Calculated results with some random noise added

4H-silicon carbide, Ti_Si–F_C complex
functional: approximate DFT-HSE06
transition level above valence band (+3/+1): 1.36 eV

HfZrO4 (space group Pc), F on O's site next to N on O's site, an ordered alloy
functional: approximate DFT-HSE06
transition level above valence band (-1/-2): 5.65 eV